Estimates, from a fitted model

# ML-estimated band gap [eV]
Co₀.₇₅Cr₀.₂₅NbO₄ (cobalt chromium niobium oxide) | 2.0
SrLi₂As₄O₁₂ | 4.9
P63 BaCo2O4 | 1.3
CaNd2Mo4O16 | 3.5
KNa₀.₂₅Bi₇.₂₅Pb₃.₅Se₁₅ | 0.49
Cu3TaTe0.1Se1.9S2 | 2.4
CsAsPbO₄ | 3.9
S₀.₃Se₀.₇ | 2.1
RbCsNbO₃ (rubidium cesium niobium oxide) | 3.5
Al₀.₈₃₂In₀.₁₆₈Sb₀.₉As₀.₁ | 1.5
K₄PbI₆ (potassium lead iodide) | 3.2
Mg₂Cd₂Ga₂Se₆S₇ | 2.3
SrSn₀.₅₁Ti₀.₄₉O₃ (strontium tin titanium oxide) | 3.3
Ge0.07Pb0.93Se | 0.23
Cs₀.₁Tl₀.₉GaS₂ (cesium thallium gallium sulfide) | 2.7
CuIn₀.₇₄Ga₀.₂₆Se₂ (copper indium gallium selenide) | 1.1